Learned estimates of DFT results for known or invented materials (not calculations):

When CaGa2O4(110) surface in Pna21, orthorhombic is calculated with ML-r²SCAN, the ionization potential is 6.03 eV. We ran ML-r2SCAN+rVV10 on Tl2BiAuCl6(111) surface in Fm-3m, cubic and found that its ionization potential is 6.08 eV. We ran ML-r2SCAN+U+rVV10 on TiO(NO3)2(110) surface in I212121, orthorhombic and found that its ionization potential is 8.38 eV. When Rb2Gd2V2MoO12(010) surface in Cc, monoclinic is calculated with ML-r²SCAN, the ionization potential is 5.75 eV. We ran ML-r²SCAN on HfSi2N4(011) surface in Pnma, orthorhombic and found that its ionization potential is 5.83 eV. When WMo2Se6(130) surface in Cmcm, orthorhombic is calculated with ML-r²SCAN, the ionization potential is 5.14 eV. We ran ML-r²SCAN on the (110) face of Y2(CaO3)2(CaO4) in C2/c, monoclinic and found that its ionization potential is 4.82 eV. We ran ML-r2SCAN+D4 on B2Te3(0001) surface in P-3c1, trigonal and found that its ionization potential is 4.94 eV. We ran ML-r2SCAN+rVV10 on Ba2Bi2S5(0001) surface in P-3m1, trigonal and found that its ionization potential is 6.66 eV. When Ca3Se2S(001) surface in Immm, orthorhombic is calculated with ML-r²SCAN, the ionization potential is 4.98 eV. We ran ML-r²SCAN on Ag2Sn2Sb2Te5S(10-2) surface in P21, monoclinic and found that its ionization potential is 4.90 eV. When LuTaO4(010) surface in P2/c, monoclinic is calculated with ML-r2SCAN+rVV10, the ionization potential is 8.08 eV. We ran ML-r²SCAN on the (001) surface of Sr2ZrO4 in I4/mmm and found that its ionization potential is 4.42 eV. We ran ML-r²SCAN on Ra3In2(VO4)4(010) surface in P21/c, monoclinic and found that its ionization potential is 6.36 eV. When ZrGeSe3S(110) surface in Cmc21, orthorhombic is calculated with ML-r²SCAN, the ionization potential is 5.54 eV. When the (010) surface of Rb6Ge2O7 in P1 is calculated with ML-r²SCAN, the ionization potential is 3.20 eV. When PbY2S4(010) surface in Pnma, orthorhombic is calculated with ML-PBEsol, the ionization potential is 5.59 eV. When NaHoS2(0001) surface in R-3m, rhombohedral is calculated with ML-r2SCAN+rVV10 (remark: 4f levels left out), the ionization potential is 3.44 eV. We ran ML-r²SCAN on the (11-1) surface of MoO3 in C2/c and found that its ionization potential is 8.55 eV. When Bi2Ni2O5(100) surface in C2/m, monoclinic is calculated with ML-r2SCAN+U, the ionization potential is 4.51 eV. When KIn2H3(001) surface in I4/mmm, tetragonal is calculated with ML-r²SCAN, the ionization potential is 3.67 eV. When RaZnBr4(001) surface in Pnna, orthorhombic is calculated with ML-r²SCAN, the ionization potential is 7.22 eV. We ran ML-r2SCAN+rVV10 on MgSiSb2(1-10) surface in P-1, triclinic and found that its ionization potential is 4.73 eV. When the (100) surface of BaO2 in I4/m is calculated with ML-r²SCAN, the ionization potential is 4.22 eV. When the (110) surface of Sr2Al2GeO7 in P-421m is calculated with ML-r²SCAN, the ionization potential is 5.44 eV. When C10H16Br3HgN(01-2) surface in P-1, triclinic is calculated with ML-r2SCAN+rVV10, the ionization potential is 6.30 eV. When Bi4TiSn2TeO13(001) surface in P21, monoclinic is calculated with ML-r²SCAN, the ionization potential is 5.58 eV. We ran ML-r²SCAN on the (10-10) surface of La2O3 in P31c and found that its ionization potential is 4.69 eV. We ran ML-r2SCAN+rVV10 on Cs2TlPaS4(001) surface in P2/m, monoclinic and found that its ionization potential is 2.94 eV. We ran ML-r2SCAN+U on the (01-12) surface of YCuO2 in R-3m and found that its ionization potential is 4.79 eV. When Mg2Ge5N8(010) surface in P21/m, monoclinic is calculated with ML-r²SCAN, the ionization potential is 5.01 eV. We ran ML-r2SCAN+rVV10 on CrP2O7(001) surface in P21, monoclinic and found that its ionization potential is 8.86 eV.